monoclinic F6 Ni1 Sn2 (P21/c, #14) by ML-r²SCAN+U => largest spin moment within a sphere 1.72 μB
tetragonal O5 Sb4 (P42/nmc, #137) by ML-r²SCAN and PBEsol+U => reflectance below the gap 0.176
monoclinic Au2 Ge4 Ir3 (C2/m, #12) by ML-r²SCAN => elastic constant (C13) 110 GPa
cubic Fe1 Se4 Zn3 (P-43m, #215) by ML-r²SCAN+U and PBEsol+U => electronic polarisability 30.2 Å³ per formula unit